# Surrogate-model predictions for real and hypothetical materials (not calculations)

Task: estimate the ML-DD-RSH-CAM result for Co(Zr) in ZrSi2N4 in P21 (remark: further charges may be stable).
Answer: (0/+) thermodynamic transition level above the valence band edge 0.17 eV